Estimates from a network trained on simulations (not calculations):

Task: estimate the ML-HSE06+D3 result for orthorhombic Ga₄SiSb₂Te [Ibca].
Answer: estimated band gap 0.9 eV

Task: estimate the ML-GW (G0W0@r2SCAN) result for monoclinic diyttrium tritelluride [C2/c].
Answer: estimated band gap 1.7 eV

Q: What does ML-hybrid DFT (HSE06) give for monoclinic Rb₃Ba₂PuO₆ [Pm]?
A: The estimated band gap is 3.1 eV.

Q: What does ML-hybrid DFT (HSE06) give for triclinic Ag₂MoOCl₅ [P1]?
A: The estimated band gap is 1.6 eV.